Calculated results with some random noise added

According to approximate HSE06, substitutional oxygen on the nitrogen sublattice beside nitrogen on the boron site in hexagonal BN has a binding energy of the pair in charge state 0 of 3.67 eV.
At the approximate HSE06 level, the nearest-neighbour pair of H at an interstitial site and substitutional Ag on the Si site in silicon shows a binding energy (positive if they attract) (Ag_Si(-1) + H_i(+1) → Ag_Si–H_i(0)) of 1.62 eV.
According to approximate HSE06, the C_O-Lu_Hf complex in monoclinic HfO2 (P21/c) has an energy lowering upon pairing, C_O(+4) + Lu_Hf(-1) → C_O–Lu_Hf(+3) of 0.98 eV.
According to approximate HSE06, Ti substituting for In adjacent to substitutional C on the O site in bixbyite In2O3 (remark: the host may rearrange around C_O–Ti_In(+5); C_O–Ti_In(+5) may not be converged; C_O(+6) may not be converged) has a binding energy for E_F pinned at mid-gap of -0.92 eV.
According to approximate HSE06, aluminum in place of one gallium atom paired with calcium on the gallium site in beta-Ga2O3 has an energy released by the reaction Al_Ga(0) + Ca_Ga(-1) → Al_Ga–Ca_Ga(-1) of 0.15 eV.
At the approximate HSE06 level, the As_Si-V_Si complex in 4H-SiC (remark: As_Si–v_Si(0) can rearrange into a lower defect; As_Si–v_Si can rearrange into a lower defect; v_Si can rearrange into a lower defect) shows a reaction energy gain for As_Si(+1) + v_Si(-1) → As_Si–v_Si(0) of 0.78 eV.
According to approximate HSE06, substitutional C on the N sublattice paired with Mn substituting for Ga in wurtzite GaN has a binding energy at E_F = the conduction band's bottom of -0.91 eV.
According to approximate HSE06, C on the N sublattice in the first coordination shell of substitutional Ge on the Si site in beta-Si3N4 (P63/m) (remark: some electrons of C_N–Ge_Si(-3) may be the host's own) has a Fermi-level-dependent binding energy at the conduction band's bottom of -0.92 eV.
According to approximate HSE06, a nearest-neighbor pair of an extra, interstitial F atom and substitutional P on the Si sublattice in zinc-blende SiGe (an ordered alloy) (remark: P_Si(+1) can rearrange into a lower defect; F_i can rearrange into a lower defect) has a Fermi-level-dependent binding energy at mid-gap of 0.34 eV.
At the approximate HSE06 level, substitutional Y on the Zr site next to one N atom in place of a host O atom in Hf0.5Zr0.5O2 in hafnia's polar orthorhombic form, with Hf and Zr in alternate (001) planes shows a reaction energy gain for N_O(-1) + Y_Zr(-1) → N_O–Y_Zr(-2) of -0.75 eV.
According to approximate HSE06, B on Ge's site next to Ga on Ge's site in germanium has a binding energy evaluated at mid-gap of -0.52 eV.
According to approximate HSE06, the Mo monovacancy adjacent to P substituting for S in bulk 2H-MoS2 (remark: P_S–v_Mo(-1) can rearrange into a lower defect; P_S–v_Mo can rearrange into a lower defect) has a binding energy (positive if they attract) (P_S(-1) + v_Mo(0) → P_S–v_Mo(-1)) of 1.63 eV.